| crystal | symmetry | case | method | remark | result |
|---|---|---|---|---|---|
| amorphous phosphorus-tellurium-selenium (4 at.% P, 12 at.% Te and 84 at.% Se) | - | - | ML-r2SCAN+rVV10 | a learned potential made the glass | modulus of elasticity 12.9 GPa |
| SrAg5Te4 | Immm, #71 | - | ML-r2SCAN+rVV10 | - | formation energy from the elements -0.40 eV atom⁻¹ |
| amorphous Co45Nb44Si11 | - | - | ML-r2SCAN meta-GGA | a learned potential made the glass | ρ 8.32 g/cm3 |
| interface between ScNiSi and AlGaN2(10-10) | - | - | ML-r2SCAN meta-GGA | - | interfacial energy 0.83 J m-2 |
| ZrAu9As2 | P4/mmm | - | ML-r2SCAN meta-GGA | - | plasma energy 4.05 eV |
| Ca2GaNbO6 | P21/c | (11-3) surface | ML-DFT (PBEsol) | - | surface energy 1.28 J m-2 |
| amorphous AlNdO3 on monolayer WSe2 | - | - | ML-r2SCAN with hybrid band edges | a learned potential made the glass; this method failed a lab check; 4f levels left out | band offset CBM(AlNdO3) − CBM(WSe2) 2.48 eV |
| SrIr2Mg5 | Immm, #71 | - | ML-r2SCAN meta-GGA | - | compression modulus 56 GPa |
| RbFeSi2O6 | P1 | - | ML-r2SCAN+U | - | formation energy from the elements -2.64 eV atom⁻¹ |
| BaTiO3/SrHfO3 on Ba0.5Pb0.5HfO3(001) | - | - | an ML model of a dielectric-dependent hybrid with spin–orbit coupling | this method failed a lab check | band offset VBM(BaTiO3) − VBM(SrHfO3) 0.92 eV |
| Fe2GaB | P-6m2, #187 | - | ML-r2SCAN meta-GGA | - | formation energy from the elements -0.06 eV atom⁻¹ |
| KB3O5 | P212121 | - | ML-r2SCAN meta-GGA | - | low-frequency dielectric constant 5.15 |